Estimated by a model fitted to DFT

ML-estimated DFT-HSE06 gives the P_N-Si_N complex in h-BN an E_bind (> 0 is attractive) for P_N⁰ + Si_N⁻ -> (P_N-Si_N)⁻ of 0.3 eV.

ML-estimated DFT-HSE06 gives the Zn_Zr-Feᵢ complex in monoclinic ZrO₂ in P2₁/c an E_bind (> 0 is attractive) for neutral pair from neutral constituents of 5.4 eV.

ML-predicted DFT-HSE06 predicts that the Sb_Si-Hᵢ complex in low quartz (SiO₂) has an E_bind (> 0 is attractive) for Fermi energy at the conduction band edge of -0.19 eV.

surrogate DFT-HSE06 gives the S_N-Sc_Si complex in sinoite (Si₂N₂O) an E_bind (> 0 is attractive) for S_N⁺ + Sc_Si⁰ -> (S_N-Sc_Si)⁺ of 0.69 eV.

ML-estimated DFT-HSE06 predicts that the C_Al-Sn_Al complex in wurtzite AlN has an E_bind (> 0 is attractive) for C_Al⁰ + Sn_Al⁺ -> (C_Al-Sn_Al)⁺ of 0.64 eV.

ML-estimated DFT-HSE06 predicts that the Cl_Sb-Naᵢ complex in zinc-blende GaSb in F-43m has an E_bind (> 0 is attractive) for Fermi energy at the conduction band edge of 0.55 eV.

ML-DFT-HSE06 gives the Ga_O-Ta_Al complex in sapphire (Al₂O₃) an E_bind (> 0 is attractive) for Ga_O⁰ + Ta_Al²⁺ -> (Ga_O-Ta_Al)²⁺ of 1.26 eV.

estimated DFT-HSE06 gives Sr on Ga's site next to Zn on Ga's site in InGaZnO4 in P2/m (an ordered alloy) an E_bind (> 0 is attractive) for neutral pair from neutral constituents of 0.44 eV.

ML-DFT-HSE06 predicts that the Lu_Hf-Mnᵢ complex in monoclinic HfO₂ has an E_bind (> 0 is attractive) for Lu_Hf⁻ + Mnᵢ⁺ -> (Lu_Hf-Mnᵢ)⁰ of 0.44 eV.

surrogate DFT-HSE06 gives the Se_O-Sn_Ce complex in ceria (CeO₂) an E_bind (> 0 is attractive) for Se_O⁰ + Sn_Ce⁻ -> (Se_O-Sn_Ce)⁻ of 0.65 eV.

surrogate DFT-HSE06 predicts that the Cl_Se-Te_Se complex in zinc-blende ZnSe in F-43m has an E_bind (> 0 is attractive) for Cl_Se⁺ + Te_Se⁰ -> (Cl_Se-Te_Se)⁺ of 0.11 eV.

surrogate DFT-HSE06 gives the I_S-V_S complex in zinc-blende ZnS in F-43m an E_bind (> 0 is attractive) for I_S⁺ + V_S²⁻ -> (I_S-V_S)⁻ of 1.38 eV.

surrogate DFT-HSE06 predicts that Al on Si's site next to Na on Si's site in β-Si3N4 in P63/m has an E_bind (> 0 is attractive) for neutral pair from neutral constituents of 0.88 eV.

ML-predicted DFT-HSE06 predicts that the Fe_La-Mg_La complex in hexagonal La₂O₃ has an E_bind (> 0 is attractive) for Fe_La⁻ + Mg_La⁻ -> (Fe_La-Mg_La)²⁻ of 0.07 eV.

ML-predicted DFT-HSE06 gives the Ga_Ge-Te_Ge complex in α-Ge an E_bind (> 0 is attractive) for Ga_Ge⁻ + Te_Ge²⁺ -> (Ga_Ge-Te_Ge)⁺ of 0.83 eV.

ML-DFT-HSE06 gives the Ca_Mo-Cuᵢ complex in 2H-MoS₂ in P6₃/mmc an E_bind (> 0 is attractive) for neutral pair from neutral constituents of 1.85 eV.